Surrogate-model predictions

## CsCl-type LiTl(111)/B2 HoRh(110) stack
estimated r²SCAN+rVV10 results
W_sep: 1.8 J/m2

## orthorhombic CaCl₂(100)/orthorhombic SrH₂(011) stack
estimated r²SCAN+rVV10 results
W_sep: 0.8 J/m2

## D03 Fe₃Si(111)/cubic Mo₃Si(111) stack
estimated r²SCAN+rVV10 results
W_sep: 5.6 J/m2

## tetragonal SrHBr(001)/trigonal Hf₂N₂S(0001) stack
estimated r²SCAN+rVV10 results
W_sep: 0.3 J/m2

## P42/mnm TaO2(110) on I41/a CaMoO4(101)
estimated r²SCAN+rVV10 results
remark: this method failed a lab check: work of separation
W_sep: 1 J/m2

## A15 Cr₃Si(100)/cubic V₃Sn(100) stack
estimated r²SCAN+rVV10 results
W_sep: 4.4 J/m2

## cubic TiRu(100)/tetragonal Nb₄N₅(001) stack
estimated r²SCAN+rVV10 results
W_sep: 5 J/m2

## hexagonal Hf(0001)/α-Pt₂Si(112) stack
estimated r²SCAN+rVV10 results
W_sep: 4.6 J/m2

## Fm-3m ZrB12(111) on Pm-3m PrHg(111)
estimated r²SCAN+rVV10 results
W_sep: 3.4 J/m2

## trigonal Ta₂C(0001)/CsCl-type NdZn(111) stack
estimated r²SCAN+rVV10 results
W_sep: 3.6 J/m2

## Pd(111) deposited on Ti-terminated Ti₃AlC₂(0001)
estimated r²SCAN+rVV10 results
remark: this method has passed no lab check, and failed one on pairs that react
W_sep: 5.6 J/m2

## 6H SiC(0001)B/orthorhombic BaPbO₃(110) stack
estimated r²SCAN+rVV10 results
W_sep: 2.7 J/m2

## fcc Co(100)/tetragonal HfO₂(101) stack
estimated r²SCAN+rVV10 results
remark: this method failed a lab check: work of separation
W_sep: 1.5 J/m2

## cubic ScAl₃(110)/tetragonal CoPt(101) stack
estimated r²SCAN+rVV10 results
W_sep: 3.5 J/m2

## I41/amd Zr9S2(001) on P4/nmm HfSiS(001)
estimated r²SCAN+rVV10 results
W_sep: 2.1 J/m2

## fluorite-type NiSi₂(111)/rhombohedral SrCN₂(112̄0) stack
estimated r²SCAN+rVV10 results
remark: this method failed a lab check: work of separation
W_sep: 1 J/m2